formula & space group & system & theory & surface energy per unit area [J/m^2] \\
\hline
monoclinic Zn$_3$BaSi$_2$O$_8$ (110) & C2 & - & ML-r²SCAN & 0.87 \\
monoclinic Cr$_6$IrSe$_5$ (001) & C2/m & - & ML-r²SCAN & 0.56 \\
triclinic Be$_2$Zn$_9$N$_9$ (001) & P$\bar{1}$ & - & ML-r²SCAN & 0.79 \\
langbeinite-type Rb$_2$Mg$_2$(SO$_4$)$_3$ (100) & - & - & ML-r²SCAN & 0.54 \\
monoclinic Ba$_8$Sn$_2$Ge (10$\bar{1}$) & C2/m & - & ML-r²SCAN & 0.38 \\
LaIr6Si4 & P-6m2 & (30-31) surface & ML-r²SCAN & 2.09 \\
LaYSn6 & P4/mmm & (001) surface & ML-r²SCAN & 0.61 \\
La2CoN2 & I4/mmm & (110) surface & ML-r²SCAN & 0.81 \\